ML estimates for materials that may not exist:

formula	functional	remark	threshold shift [V]
a-SiO$_{2}$/(Be,Tl)O$_{x}$/a-HfO$_{2}$ (Be:Tl = 75:25 in the interlayer)	ML-r²SCAN	a learned potential made the glass; this method failed a lab check; the HfO2 is largely crystalline	-0.296
amorphous SiO2/HfO2 with an oxide layer of Pm, at 3.6×10¹⁴ cations/cm²	ML-r²SCAN	a learned potential made the glass; this method failed a lab check; the HfO2 is largely crystalline	-0.546
a-SiO$_{2}$/(Lu,Sc)O$_{x}$/a-HfO$_{2}$ (interlayer with Lu:Sc = 50:50 and 3.6×10¹⁴ cations cm⁻²)	ML-r²SCAN	a learned potential made the glass; this method failed a lab check; the HfO2 is largely crystalline	-0.188
a-SiO$_{2}$/(B,Tm)O$_{x}$/a-HfO$_{2}$ (B:Tm = 50:50 in the interlayer)	ML-r²SCAN	a learned potential made the glass; this method failed a lab check; the HfO2 is largely crystalline	-0.191
a-SiO$_{2}$/(Ce,P)O$_{x}$/a-HfO$_{2}$ (Ce:P = 75:25 in the interlayer)	ML-r²SCAN	a learned potential made the glass; this method failed a lab check; the HfO2 is largely crystalline	-0.562
a-SiO$_{2}$/(Pa,Th)O$_{x}$/a-HfO$_{2}$ (Pa:Th = 50:50 in the interlayer)	ML-r²SCAN	a learned potential made the glass; this method failed a lab check; the HfO2 is largely crystalline	-0.256
a-SiO$_{2}$/(Eu,Tm)O$_{x}$/a-HfO$_{2}$ (Eu:Tm = 50:50 in the interlayer)	ML-r²SCAN	a learned potential made the glass; this method failed a lab check; the HfO2 is largely crystalline	-0.353
a-SiO$_{2}$/(Ge,Pa)O$_{x}$/a-HfO$_{2}$ (Ge:Pa = 75:25 in the interlayer)	ML-r²SCAN	a learned potential made the glass; this method failed a lab check; the HfO2 is largely crystalline	-0.129
amorphous SiO2/HfO2 with an oxide layer of 75% Zr and 25% Mg	ML-r²SCAN	a learned potential made the glass; this method failed a lab check; the HfO2 is largely crystalline	-0.137
a-SiO$_{2}$/(Eu,La)O$_{x}$/a-HfO$_{2}$ (Eu:La = 50:50 in the interlayer)	ML-r²SCAN	a learned potential made the glass; this method failed a lab check; the HfO2 is largely crystalline	-0.547
a-SiO$_{2}$/(Cs,Ga)O$_{x}$/a-HfO$_{2}$ (Cs:Ga = 75:25 in the interlayer)	ML-r²SCAN	a learned potential made the glass; this method failed a lab check; the HfO2 is largely crystalline	-1.750
a-SiO$_{2}$/(Mg,Eu)O$_{x}$/a-HfO$_{2}$ (Mg:Eu = 75:25 in the interlayer)	ML-r²SCAN	a learned potential made the glass; this method failed a lab check; the HfO2 is largely crystalline	-0.367
amorphous SiO$_{2}$/HfO$_{2}$ gate stack with TmO_x dipole layer	ML-r²SCAN	a learned potential made the glass; this method failed a lab check; the HfO2 is largely crystalline	-0.244
a-SiO$_{2}$/(Dy,Rb)O$_{x}$/a-HfO$_{2}$ (Dy:Rb = 75:25 in the interlayer)	ML-r²SCAN	a learned potential made the glass; this method failed a lab check; the HfO2 is largely crystalline	-0.798
amorphous SiO2/HfO2 with an oxide layer of 75% B and 25% Ac	ML-r²SCAN	a learned potential made the glass; this method failed a lab check; the HfO2 is largely crystalline	-0.379
a-SiO$_{2}$/(Nd,P)O$_{x}$/a-HfO$_{2}$ (Nd:P = 75:25 in the interlayer)	ML-r²SCAN	a learned potential made the glass; this method failed a lab check; the HfO2 is largely crystalline	-0.491